These calculated values have been blurred a little, so none is exact

alpha-Al2O3 (R-3c), nearest-neighbour pair of Zn on the Al sublattice and one Y atom in place of a host Al atom by approximate HSE06 => complex binding energy for total charge +2 0.05 eV
Hf0.5Zr0.5O2 in hafnia's polar orthorhombic form, with Hf and Zr in alternate (001) planes, extra, interstitial hydrogen atom beside carbon in place of one oxygen atom by approximate HSE06 (remark: the host may rearrange around C_O(+4)) => binding energy evaluated at mid-gap 0.83 eV
α-quartz SiO2, C on the O sublattice next to Hf substituting for Si by approximate HSE06 (remark: C_O–Hf_Si(-2) has rearranged away from the named sites) => fixed-charge binding energy for C_O(-2) + Hf_Si(0) → C_O–Hf_Si(-2) 1.58 eV
2H-WS2, nearest-neighbour configuration of one Cl atom in place of a host S atom and substitutional Nb on the W site by approximate HSE06 => binding energy, neutral complex from neutral partners 2.11 eV
4H-SiC, As on Si's site next to F on C's site by approximate HSE06 (remark: at or just beyond a band edge in HSE06) => +3/+2 level, VBM-referenced 0.24 eV
bixbyite In2O3 (Ia-3), Mo on In's site next to interstitial F by approximate HSE06 (remark: Mo_In–F_i(+2) is lower with its parts further apart; F_i can rearrange into a lower defect) => binding energy (positive if they attract) (Mo_In(+3) + F_i(-1) → Mo_In–F_i(+2)) 1.25 eV
rock-salt MgO, nearest-neighbor pair of a missing O atom and B substituting for Mg by approximate HSE06 (remark: B_Mg–v_O can rearrange into a lower defect) => binding energy (positive if they attract) (B_Mg(+1) + v_O(+1) → B_Mg–v_O(+2)) 0.03 eV
silicon, gallium atom occupying a silicon site paired with substitutional tin on the silicon sublattice by approximate HSE06 => binding energy (Fermi level at mid-gap) -0.01 eV
monoclinic ZrO2, substitutional Sc on the Zr site as a nearest neighbour of La on the Zr sublattice by approximate HSE06 (remark: the host may rearrange around La_Zr–Sc_Zr(0)) => binding energy (positive if they attract) (La_Zr(0) + Sc_Zr(0) → La_Zr–Sc_Zr(0)) 1.4 eV
m-HfO2, substitutional In on the Hf sublattice paired with a Mg_Hf substitution by approximate HSE06 => thermodynamic charge transition level (-1/-3) from the valence band 1.58 eV
w-AlN, complex of Be at an Al site and a Zn atom occupying an Al site by approximate HSE06 => transition level for 0/-1 relative to the VBM 0.44 eV
bulk 2H-MoS2, F on S's site next to W on Mo's site by approximate HSE06 => binding energy associated with F_S(-1) + W_Mo(0) → F_S–W_Mo(-1) -0.34 eV
wurtzite GaN, H interstitial and C substituting for Ga side by side by approximate HSE06 => ε(+2/0) above the valence band maximum 2.19 eV
β-Ga2O3 (C2/m), single Hf atom replacing Ga directly beside the Ga monovacancy by approximate HSE06 (remark: the host may rearrange around Hf_Ga–v_Ga(+1); Hf_Ga–v_Ga can rearrange into a lower defect; v_Ga can rearrange into a lower defect) => binding energy associated with Hf_Ga(+1) + v_Ga(0) → Hf_Ga–v_Ga(+1) -0.02 eV
zincite (ZnO), F on O's site next to Sn on Zn's site by approximate HSE06 => binding energy of the complex formed via F_O(+1) + Sn_Zn(+1) + e⁻ → F_O–Sn_Zn(+1) 0.69 eV
zinc-blende GaP, Ru on interstitial sites with charge 0, unpaired electrons: 2 by approximate HSE06 => migration barrier (in all three dimensions) 1.04 eV
crystalline InGaZnO4, with Ga and Zn ordered in rows, Ti on interstitial sites with charge +4 by approximate HSE06 (remark: In r2SCAN a form with the displaced host atom further from the guest, or the host further rearranged, lies up to 0.9 eV below the lowest compact form) => activation energy for migration (along [0 1 0]) 1.03 eV
ZrSiO4, diffusing In interstitials, q = +3, zircon-type by approximate HSE06 => migration barrier (along [0 0 1]) 0.37 eV
bixbyite Y2O3, Ca substituting for Y beside Al in place of one Y atom by approximate HSE06 => binding energy evaluated at the conduction band's bottom 0.14 eV
zinc-blende InP (F-43m), nearest-neighbor pair of substitutional Zn on the In sublattice and a P atom occupying an In site by approximate HSE06 => binding energy for all-neutral constituents 1.76 eV
La2O3, Be_La–V_La pair with charge -4, hexagonal by approximate r2SCAN (remark: The guest and the vacancy have formal charges of one sign, so they may repel, and be kept together only by the definition) => long-range migration barrier (within the (0 0 1) plane) 0.75 eV
diamond (C), Be atom occupying a C site next to O replacing a C atom by approximate HSE06 => complex binding energy, Be_C(0) + O_C(+1) → Be_C–O_C(+1) 4.62 eV
bixbyite Sc2O3, Sc vacancy paired with a H atom at an interstitial site by approximate HSE06 => binding energy (attraction positive) for v_Sc(-3) + H_i(-1) → v_Sc–H_i(-4) -0.62 eV
rutile SnO2, As_int in charge state +5 by approximate HSE06 => energy barrier for diffusion (excluding formation) (along [0 0 1]) 0.79 eV